Surrogate-model predictions

wurtzite ZnO in P63mc, F on O's site next to N on O's site | ML-predicted DFT-HSE06 | Eb (energy released on pairing) for (F_O-N_O)^0 from F_O^+ + N_O^-: 0.58 eV
magnesium monoxide, defect pair of Sr substituting for Mg and Nb substituting for Mg (SrMg–NbMg) | ML-DFT-HSE06 | Eb (energy released on pairing) for (Nb_Mg-Sr_Mg)^+ from Nb_Mg^+ + Sr_Mg^0: 0.11 eV
ZrSiO4 in I41/amd, Pt migration by the interstitial mechanism, zircon-type, charge 0 | ML-estimated DFT-r2SCAN | migration barrier: 0.33 eV
wurtzite GaN in P63mc, interstitial Mn next to interstitial Mn | ML-predicted DFT-HSE06 | Eb (energy released on pairing) for (Mn_i-Mn_i)^0 from Mn_i^0 + Mn_i^0: 0.92 eV
monoclinic ZrO2 in P21/c, Zn on Zr's site next to interstitial N | ML-predicted DFT-HSE06 | Eb (energy released on pairing) for (Zn_Zr-N_i)^4- from Zn_Zr^2- + N_i^2-: -0.52 eV
β-trisilicon tetranitride in P63/m, defect pair of the O interstitial and a N monovacancy (O_i–V_N) | ML-estimated DFT-HSE06 (remark: shallow levels aren't counted) | (+/-) thermodynamic transition level above the valence band edge: 1.88 eV
theta-Al2O3 in C2/m, K on Al's site next to interstitial Co | ML-DFT-HSE06 | Eb (energy released on pairing) for (K_Al-Co_i)^2- from K_Al^2- + Co_i^0: 0.55 eV
4H-carborundum, defect pair of the Ni interstitial and a Si monovacancy (Ni_i–V_Si) | ML-estimated DFT-HSE06 | Eb (energy released on pairing) for (V_Si-Ni_i)^2- from V_Si^2- + Ni_i^0: 3.18 eV
gallium(III) antimonide, interstitial Hf (Hf_i) diffusion, q = 0 | ML-DFT-r2SCAN | migration barrier: 1.3 eV
o-hafnium(IV) oxide in Pca21, defect pair of the Ni interstitial and Fe substituting for Hf (Ni_i–Fe_Hf) | ML-predicted DFT-HSE06 | Eb (energy released on pairing) for neutral defects: 2.85 eV
elemental silicon, defect pair of the Na interstitial and the Cu interstitial (Na_i–Cu_i) | ML-estimated DFT-HSE06 | Eb (energy released on pairing) for (Cu_i-Na_i)^0 from Cu_i^0 + Na_i^+ + e⁻: 0.37 eV
zinc monoselenide, defect pair of Li substituting for Zn and As substituting for Zn (LiZn–AsZn) | ML-predicted DFT-HSE06 (remark: shallow levels aren't counted) | (-/2-) thermodynamic transition level above the valence band edge: 2.13 eV
bixbyite In2O3 in Ia-3, Mn on In's site next to interstitial Co | ML-estimated DFT-HSE06 | Eb (energy released on pairing) for neutral defects: 0.34 eV
tetragonal rutile tin(IV) oxide, defect pair of Si substituting for Sn and B substituting for Sn (SiSn–BSn) | estimated DFT-HSE06 (remark: shallow levels aren't counted) | (+/0) thermodynamic transition level above the valence band edge: 0.76 eV
A-type lanthanum sesquioxide, defect pair of Ti substituting for La and Hf substituting for La (TiLa–HfLa) | surrogate DFT-HSE06 | Eb (energy released on pairing) for neutral defects: 0.79 eV
α-quartz silicon(IV) oxide in P3221, interstitial C (C_i) diffusion, q = -2 | surrogate DFT-r2SCAN | migration barrier: 1.73 eV